{"compound": "Cu2ZnGeTeSe3 (20-1)", "space_group": "Cm", "system": "from the bulk band edges", "method": "ML-DFT (r2SCAN)", "electron affinity χ [eV]": 5.1}
{"compound": "Cu2ZnGeSeS3", "space_group": "Cm", "system": "(11-1) surface, from the bulk band edges", "method": "ML-DFT (r2SCAN)", "electron affinity χ [eV]": 4.7}
{"compound": "calcium hafnate (101)", "space_group": "Imma", "system": "from the bulk band edges", "method": "ML-hybrid DFT (HSE06)", "electron affinity χ [eV]": 0.4}
{"compound": "BiOS (101)", "space_group": "I4/mmm", "system": "from the bulk band edges", "method": "ML-DFT (r2SCAN)", "electron affinity χ [eV]": 3.5}
{"compound": "Li2Ta4O11 (010)", "space_group": "C2/m", "system": "from the bulk band edges", "method": "ML-hybrid DFT (HSE06)", "electron affinity χ [eV]": 3.6}
{"compound": "Cd3ZnTe4 (110)", "space_group": "I-42m", "system": "from the bulk band edges", "method": "ML-hybrid DFT (HSE06)", "electron affinity χ [eV]": 4.0}
{"compound": "SnGeTe2 (11-20)", "space_group": "R-3m", "system": "from the bulk band edges", "method": "ML-hybrid DFT (HSE06)", "electron affinity χ [eV]": 3.8}
{"compound": "FeCo2O4 (110)", "space_group": "I4_1/amd", "system": "from the bulk band edges", "method": "ML-r²SCAN+U", "electron affinity χ [eV]": 3.9}
{"compound": "Na2Li2Ag2Hg2Ge3S11 (110)", "space_group": "I4/m", "system": "from the bulk band edges", "method": "ML-DFT (r2SCAN)", "electron affinity χ [eV]": 3.9}
{"compound": "C2H10O3S (001)", "space_group": "P2_1/c", "system": "from the bulk band edges", "method": "ML-hybrid DFT (HSE06)", "electron affinity χ [eV]": 0.6}
{"compound": "Sr5Al2Si2N8", "space_group": "Pbcn", "system": "(100) surface, from the bulk band edges", "method": "ML-DFT (r2SCAN)", "electron affinity χ [eV]": -0.5}
{"compound": "scandium carbodiimide (10-11)", "space_group": "R-3c", "system": "from the bulk band edges", "method": "ML-DFT (r2SCAN)", "electron affinity χ [eV]": 3.5}